Calculated results with some random noise added

| crystal | space group | case | theory | remark | result |
|---|---|---|---|---|---|
| ferroelectric orthorhombic HfO2 | - | Zr on the Hf sublattice and substitutional C on the O site on neighbouring sites | approximate HSE06 | the host may rearrange around C_O–Zr_Hf(+4); C_O–Zr_Hf(+4) may not be converged | transition level below conduction band (+4/+3) 3.28 eV |
| diamond cubic Si | Fd-3m | 1NN complex of a single Sb atom replacing Si with substitutional C on the Si site | approximate HSE06 | - | ε(+1/0) above the valence band maximum 1.13 eV |
| α-quartz SiO2 | - | fluorine in place of one oxygen atom paired with germanium in place of one silicon atom | approximate HSE06 | the host may rearrange around F_O(0) | fixed-charge binding energy (q = 0) 1.73 eV |
| InGaZnO4 | P2/m | Zn_Ga-V_Ga complex, an ordered alloy | approximate HSE06 | Zn_Ga–v_Ga(+1) can rearrange into a lower defect; the host may rearrange around Zn_Ga–v_Ga(+1); the host may rearrange around Zn_Ga–v_Ga(0) | ε(+1/0) above the valence band maximum 0.18 eV |
| HfZrO4 | Pc | complex of one C atom in place of a host O atom and La at a site normally held by Zr at nearest-neighbour separation, an ordered alloy | approximate HSE06 | the host may rearrange around C_O–La_Zr(+5); C_O–La_Zr(+5) may not be converged; the host may rearrange around C_O–La_Zr(+3) | +5/+3 thermodynamic level (from VBM) 2.68 eV |
| wurtzite GaN | P63mc | complex of Ca replacing a Ga atom and Mn substituting for Ga | approximate HSE06 | - | transition level above valence band (+1/0) 0.59 eV |
| monoclinic ZrO2 | P21/c | La_Zr substitutional defect in the first coordination shell of one Nb atom in place of a host Zr atom | approximate HSE06 | the host may rearrange around La_Zr–Nb_Zr(+2) | transition level above valence band (+2/+1) 0.39 eV |
| α-Al2O3 | - | Ge on Al's site next to Zr on Al's site | approximate HSE06 | - | pair binding energy at total charge -2 0.89 eV |
| beta-Ga2O3 | C2/m | Zr on the Ga sublattice next to the Be-on-Ga substitution | approximate HSE06 | - | thermodynamic +1/0 level above the valence band 0.46 eV |
| diamond | - | As on the C sublattice and a single Mg atom replacing C side by side | approximate HSE06 | - | binding energy in the neutral charge state 5.54 eV |
| AlN | P63mc | migration of interstitial magnesium, wurtzite, charge +2 | approximate r2SCAN | - | kinetic barrier to long-range diffusion (within the (0 0 1) plane) 2.1 eV |
| 4H-SiC | P63mc | Be on Si's site next to vanadium (V, which isn't a vacancy) on Si's site | approximate hybrid DFT (HSE06) | - | E(-1/-2) - E<sub>VBM</sub> 1.31 eV |
| germanium | - | Ge vacancy next to an O_i interstitial | approximate HSE06 | - | binding energy in the neutral charge state 1.34 eV |